Estimates, from a fitted model

For each compound: ML-estimated refractive index; ML-estimated incompressibility [GPa]; ML-estimated highest phonon frequency [THz]
Na2Ba(SeO4)2: 1.63 41.0 27
Ag2SnI4: 2.66 16.3 4.2
Al2F8Se6Sr7: 2.01 61 15
S2P3Pb2FO15: 1.75 52 41
CaH2HgClO3: 1.83 52 69
Ir0.58Rh0.36Se1.94S0.06: 4.33 114 8.9
SH2Br2O7: 1.73 16.4 62
Ca3MgSi2S8: 2.12 52 17
cobalt(II) hexafluoroantimonate: 1.43 23.8 21
Na2CuH4O2Cl4: 1.63 22.4 69
Cs2TlPtCl7: 1.84 13.8 9.9
PbSn8N6: 3.61 54 17
YbTmMnCoS6: 3.00 66 11
Ca2CuGe2O7: 1.76 90 26
Sm3Al5O12: 1.86 181 26
MgWS0.6O3.4: 2.02 86 28